According to ML-r²SCAN+rVV10, non-crystalline Nb0.73Lu0.27O2.23 (remark: a learned potential made the glass) has a Young's modulus of 78 GPa. According to ML-r²SCAN+rVV10, non-crystalline Si0.71B0.29OxNy (N/(N+O) = 0.65) (remark: a learned potential made the glass) has a Young's modulus of 168 GPa. According to ML-r²SCAN+rVV10, amorphous Ni95B5 oxynitride with 32% N (remark: a learned potential made the glass) has a Young's modulus of 103 GPa. At the ML-r²SCAN+rVV10 level, non-crystalline As95H5 (mass density 2.226 g cm⁻³) (remark: a learned potential made the glass) shows a Young's modulus of 40.1 GPa. According to ML-r²SCAN+rVV10, non-crystalline As18S54Sb28 (remark: a learned potential made the glass) has a Young's modulus of 19.0 GPa. According to ML-r²SCAN+rVV10, amorphous Ti62Ta38 oxide (remark: a learned potential made the glass) has a Young's modulus of 106 GPa. According to ML-r²SCAN+rVV10, non-crystalline Sn12Te37Ti51 (remark: a learned potential made the glass) has a Young's modulus of 57 GPa. According to ML-DFT-r2SCAN, non-crystalline La40N26W34 (remark: a learned potential made the glass; the modulus is about 15% above a fully relaxed glass's) has a Young's modulus of 71 GPa. At the ML-r²SCAN+rVV10 level, non-crystalline W0.33Al0.29Si0.19K0.19O1.9 (remark: a learned potential made the glass) shows a Young's modulus of 40.0 GPa. According to ML-r²SCAN+rVV10, non-crystalline S59Si20Y21 (remark: a learned potential made the glass) has a Young's modulus of 38.5 GPa. According to ML-r²SCAN+rVV10, non-crystalline Hf0.76P0.16Ta0.08O2.12 (remark: a learned potential made the glass) has a Young's modulus of 119 GPa. According to ML-r²SCAN+rVV10, non-crystalline Ga36Ge30S34 (remark: a learned potential made the glass) has a Young's modulus of 72 GPa.